Surrogate-model predictions for real and hypothetical materials (not first-principles results):

Calculations on Ta₂PtAl in P4/mmm with ML-r2SCAN yield a reflectance (450 nm) of 50.4 %.
With ML-r2SCAN, we obtain for Y14Hf7Nb2C7N in I4mm a reflectance (450 nm) of 38.6 %.
With ML-r2SCAN, we obtain for MgCu₄ScGa₂ in P4/mmm a reflectance (450 nm) of 52.1 %.
Calculations on YScPd2 in Fm-3m with ML-r2SCAN yield a reflectance (450 nm) of 24.5 %.